# Machine-learning estimates for known or invented materials (not simulated directly)

Si$_2$Pd$_5$Pt$_6$RhAu$_6$ [Imm2, no. 44] | ML-r²SCAN | ρ × λ (worst axis) 20 ×10⁻¹⁶ Ω m²